Machine-learning estimates, not calculations

{"compound": "MoP(10-10) [P-6m2] grown on Na3OCl(100) [Pm-3m]", "method": "surrogate r²SCAN+rVV10", "remark": "this method failed a lab check: work of separation", "W_sep [J/m2]": 1.94}
{"compound": "TcP3(100) [Pnma] grown on AlGaN2(110) [Pmc2_1] [wurtzite (10-10)]", "method": "surrogate r²SCAN+rVV10", "W_sep [J/m2]": 2.45}
{"compound": "ScRh3(110) [Pm-3m] grown on Rb2PtS2(013) [Immm]", "method": "surrogate r²SCAN+rVV10", "remark": "this method failed a lab check: work of separation", "W_sep [J/m2]": 1.76}
{"compound": "Na(100) [Im-3m] grown on BaZnO2(10-12) [P3_121]", "method": "surrogate r²SCAN+rVV10", "remark": "this method failed a lab check: work of separation", "W_sep [J/m2]": 0.95}
{"compound": "PdGa(110) [P2_13] grown on GaF3(10-14) [R-3c]", "method": "surrogate r²SCAN+rVV10", "remark": "this method failed a lab check: work of separation", "W_sep [J/m2]": 0.94}
{"compound": "CuAl(001) [C2/m] grown on PtAl(111) [P2_13]", "method": "surrogate r²SCAN+rVV10", "W_sep [J/m2]": 3.48}
{"compound": "P-3m1 AgScSe2(0001) on Pmn21 Ag3PS4(010)", "method": "surrogate r²SCAN+rVV10", "W_sep [J/m2]": 0.84}
{"compound": "P3121 BaZnO2(01-12) on Pm-3m BaSnO3(110)", "method": "surrogate r²SCAN+rVV10", "W_sep [J/m2]": 2.13}
{"compound": "YH2(110) [Fm-3m] grown on YF3(010) [Pnma]", "method": "surrogate r²SCAN+rVV10", "remark": "this method failed a lab check: work of separation", "W_sep [J/m2]": 0.97}
{"compound": "AuZn(100) [Pm-3m] grown on AgBr(100) [Fm-3m]", "method": "surrogate r²SCAN+rVV10", "remark": "this method failed a lab check: work of separation", "W_sep [J/m2]": 1.09}
{"compound": "ScPt3(100) [Pm-3m] grown on Ir(111) [Fm-3m]", "method": "surrogate r²SCAN+rVV10", "W_sep [J/m2]": 4.54}
{"compound": "Pnnm NiSb2(010) on P63/mmc Co(0001)", "method": "surrogate r²SCAN+rVV10", "W_sep [J/m2]": 2.01}
{"compound": "Cu(100) [Fm-3m] grown on Bi2Ir2O7(110) [Fd-3m]", "method": "surrogate r²SCAN+rVV10", "W_sep [J/m2]": 2.27}
{"compound": "Nb(110) [Im-3m] grown on BaSe3(100) [P-42_1m]", "method": "surrogate r²SCAN+rVV10", "remark": "this method failed a lab check: work of separation", "W_sep [J/m2]": 3.48}
{"compound": "PtSe2(0001) [P-3m1] grown on CaAgAs(0001) [P-62m]", "method": "surrogate r²SCAN+rVV10", "remark": "this method failed a lab check: work of separation", "W_sep [J/m2]": 0.7}
{"compound": "MoP(0001) [P-6m2] grown on LaGa2(0001) [P6/mmm]", "method": "surrogate r²SCAN+rVV10", "W_sep [J/m2]": 3.92}